Surrogate-model predictions

surrogate HSE06 gives Ga substituting for Sn paired with C substituting for O in cassiterite (SnO₂) a pairing energy (isolated defects minus complex) for C_O²⁺ + Ga_Sn⁻ -> (C_O–Ga_Sn)⁺ of 1.75 eV.
ML-predicted HSE06 predicts that a native O interstitial paired with C substituting for O in A-La₂O₃ has a pairing energy (isolated defects minus complex) for C_O⁶⁺ + Oᵢ²⁻ -> (C_O–Oᵢ)⁴⁺ of 3.69 eV.